Properties predicted by machine learning for known or invented materials (not calculations)

compound & space group & method & remark & result \\
\hline
HgInLiS$_6$Zn$_3$ & C2 & ML-r2SCAN+rVV10, quasi-harmonic to first order & - & mean linear thermal expansion at 300 K by r2SCAN 7 10⁻⁶/K \\
amorphous La-W (46 at.% W, balance La) & - & ML-DFT (r2SCAN) & a learned potential made the glass & formation energy 0.4 eV/atom \\